# Values estimated by a neural network

crystal, symmetry, functional, result
Tl₂Li₂SeO₃, "C2, no. 5", ML-r2SCAN meta-GGA, distance to the next conduction band 2.27 eV
CuCd₂Si₂As₆, "Fm-3m, no. 225", ML-r2SCAN meta-GGA, reflectance (650 nm) 37.8 %
NdKS₂, "R-3m, no. 166", ML-r²SCAN+rVV10, electron mass (along c) 0.74 m_e
BaCaPdF6, Aea2, ML-r2SCAN meta-GGA, mean longitudinal polar phonon 39.2 meV